{"compound": "In0.3125Ga0.6875As/In0.5Al0.0625Ga0.4375As on GaAs(001)", "method": "ML-HSE06 with spin–orbit coupling", "remark": "this method failed a lab check", "conduction-band offset (In0.5Al0.0625Ga0.4375As minus In0.3125Ga0.6875As) [eV]": 0.0}